Surrogate-model predictions for materials that may not exist (not simulated directly)

## Sr3Nb5FeIr6Pd3 (space group Imm2)
ML-r²SCAN results
minimum unscreened plasma frequency: 1.56 eV